crystalline HfNbC2 on amorphous Al2O3
functional: ML-DFT (r2SCAN)
remark: a learned potential made the glass
unrelaxed work of separation: 1.37 J/m²